These calculated values have been blurred a little, so none is exact

Within approximate HSE06 hybrid DFT, Hf-site Al complexed with Hf-site W (Al_{Hf}–W_{Hf}) in ordered Hf0.5Zr0.5O2 [Pc, No. 7] (compositionally ordered alloy) is found to have a (-1/-2) charge transition level above the VBM of 4.44 eV.

Within approximate HSE06 hybrid DFT, Hf on Y's site next to Hf on Y's site in cubic Y2O3 [Ia-3] is found to have a (+2/+1) charge transition level above the VBM of 5.37 eV.

Within approximate HSE06 hybrid DFT, Si-site C complexed with a Cu interstitial (C_{Si}–Cu_{i}) in low quartz (silicon(IV) oxide) (remark: the host may rearrange around C_Si–Cu_i(-1); C_Si–Cu_i can rearrange into a lower defect) is found to have a (0/-1) charge transition level above the VBM of 5.57 eV.

A Hf vacancy defect complexed with a Li interstitial (Vac_{Hf}–Li_{i}) in monoclinic hafnium(IV) oxide was studied in approximate HSE06 hybrid DFT (remark: the atom fills the vacancy), where its (-1/-3) charge transition level above the VBM equals 1.78 eV.

O-site F complexed with a H interstitial (F_{O}–H_{i}) in theta-aluminum(III) oxide was studied in approximate HSE06 hybrid DFT, where its (0/-2) charge transition level above the VBM equals 6.54 eV.

An oxygen divacancy (Vac_{O}–Vac_{O}) in cuprite red copper oxide was studied in approximate HSE06 hybrid DFT, where its (0/-1) charge transition level above the VBM equals 1.95 eV.

Ga-site Li (Li_{Ga}) in monoclinic gallium sesquioxide was studied in approximate HSE06 hybrid DFT, where its (+1/0) charge transition level above the VBM equals 1.09 eV.

Within approximate HSE06 hybrid DFT, C on As's site next to a vacancy of As in zinc-blende GaAs [F-43m] is found to have a (0/-2) charge transition level above the VBM of 1.11 eV.

Within approximate HSE06 hybrid DFT, Sb on Si's site next to interstitial Si in diamond cubic Si [Fd-3m] (remark: Sb_Si–Si_i(+1) is lower with its parts further apart) is found to have a (+2/+1) charge transition level above the VBM of 0.49 eV.

Ca on Zr's site next to Ti on Zr's site in monoclinic ZrO2 [P21/c] was studied in approximate HSE06 hybrid DFT (remark: the host may rearrange around Ca_Zr–Ti_Zr(+1); a lower state of Ca_Zr–Ti_Zr(+1) may be missing; the host may rearrange around Ca_Zr–Ti_Zr(0)), where its (+1/0) charge transition level above the VBM equals 1.28 eV.

Within approximate HSE06 hybrid DFT, F-site O complexed with Ca-site Y (O_{F}–Y_{Ca}) in calcium difluoride [Fm-3m, No. 225] is found to have a (+1/0) charge transition level above the VBM of 2.8 eV.

Within approximate HSE06 hybrid DFT, O-site F complexed with Al-site Hf (F_{O}–Hf_{Al}) in rhombohedral lanthanum aluminium oxide [R-3c, No. 167] is found to have a (+2/+1) charge transition level above the VBM of 5.17 eV.